# ML estimates for real and hypothetical materials

trigonal SrZn2SbAs (space group P-31c) / ML-r2SCAN / plasma frequency 0.82 eV